Approximate values from a learned model for real and hypothetical materials (not simulated directly):

With ML-r²SCAN, we obtain for ordered Cs₁.₅Rb₀.₅BaZnF₆ (space group Pm, No. 6) an average electron effective mass of 0.54 mₑ.
With ML-HSE06 with spin-orbit coupling where it matters, over all directions, we obtain for HfGe₂O₆ (space group P4₂/mnm, No. 136) an average electron effective mass of 0.41 mₑ.
Calculations on SnAlW₂O₈ (space group Pc, No. 7) with ML-r2SCAN+U yield an average electron effective mass of 3.6 mₑ.
Calculations on KNbSe₂ (space group P6₃/mmc, No. 194) with ML-r2SCAN+rVV10 yield an average electron effective mass of 0.65 mₑ.
Calculations on Zn₃CoSe₄ (space group P4̄m2, No. 115) with ML-HSE06 + spin-orbit coupling yield an average electron effective mass of 3.9 mₑ.
Calculations on Y₄Sn₃S₁₂ (space group Pm, No. 6) with ML-r²SCAN yield an average electron effective mass of 0.57 mₑ.
With ML-r2SCAN+rVV10, without spin-orbit coupling, over all directions, we obtain for Cs₅Mg₂Au₂Br₇ (space group Pm3̄m, No. 221) an average electron effective mass of 0.52 mₑ.
Calculations on CdHg₂Se₃ (space group Imm2, No. 44) with ML-r2SCAN+rVV10 yield an average electron effective mass of 0.050 mₑ.
Calculations on BaAm(AsO₄)₂ (space group Cm, No. 8) with ML-r²SCAN yield an average electron effective mass of 17.8 mₑ.
Calculations on Er₄TlInSe₂S₆ (space group I4̄m2, No. 119) with ML-r²SCAN yield an average electron effective mass of 0.43 mₑ.
With ML-r2SCAN+rVV10, we obtain for CdGa₂SnAs₄ (space group I4̄2m, No. 121) an average electron effective mass of 0.050 mₑ.
Calculations on RbTl₃Br₄ (space group Cmmm, No. 65) with ML-r2SCAN+rVV10 yield an average electron effective mass of 0.38 mₑ.
Calculations on tristrontium tellurate (space group R3̄, No. 148) with ML-r²SCAN yield an average electron effective mass of 0.50 mₑ.
With ML-r2SCAN+U, we obtain for Sr2CrFe3Cl4O6 (space group P-4) an average electron effective mass of 26.4 mₑ.
Calculations on Ra₂Ca₂P₂O (space group I4/mmm, No. 139) with ML-r2SCAN+rVV10 yield an average electron effective mass of 0.258 mₑ.
With ML-r2SCAN+U, we obtain for CaCoCrO₄ (space group P4₁22, No. 91) an average electron effective mass of 4.9 mₑ.
Calculations on Sr₂ZnRhO₅ (space group Cmc2₁, No. 36) with ML-r²SCAN yield an average electron effective mass of 5.1 mₑ.
With ML-r²SCAN, we obtain for RbGeO(PO₄) (space group Pna2₁, No. 33) an average electron effective mass of 0.49 mₑ.
With ML-r2SCAN+rVV10, we obtain for C₅H₁₂CuIN₂S (space group P1̄, No. 2) an average electron effective mass of 2.75 mₑ.
Calculations on Cd₂ZnTe₃ (space group Cc, No. 9) with ML-r2SCAN, without spin-orbit coupling, over all directions yield an average electron effective mass of 0.104 mₑ.
Calculations on Ra₃Zr₂Se₇ (space group I4/mmm, No. 139) with ML-r2SCAN+rVV10 yield an average electron effective mass of 0.243 mₑ.
Calculations on Lu₂Zr₆Se₃S₁₂ (space group P4̄m2, No. 115) with ML-r2SCAN+rVV10 yield an average electron effective mass of 0.45 mₑ.
With ML-r2SCAN+rVV10, we obtain for Fr₆AuH₃F₂ (space group P3̄, No. 147) an average electron effective mass of 0.56 mₑ.
With ML-r²SCAN, we obtain for discandium trisulfide (space group C2/m, No. 12) an average electron effective mass of 0.58 mₑ.